Surrogate-model predictions for known or invented materials.

When amorphous Pt77Co23 oxide is calculated with ML-r2SCAN+rVV10 (remark: a learned potential made the glass), the Young's modulus (Y) is 83 GPa. We ran ML-DFT-r2SCAN on the (22-3) facet of Cu2NiSn4 (space group C2/m, monoclinic) and found that its work function Φ is 4.4 eV.